Estimated by a model fitted to DFT

When P-3m1 La2O3(0001) with a P4/mmm NbIr(110) overlayer is calculated with surrogate r²SCAN+rVV10 (remark: this method failed a lab check: work of separation), the work of separation is 1.95 J/m².
We ran surrogate r²SCAN+rVV10 on Pm-3m PrCd(100) with an I41md NbAs(001) overlayer and found that its work of separation is 3.09 J/m².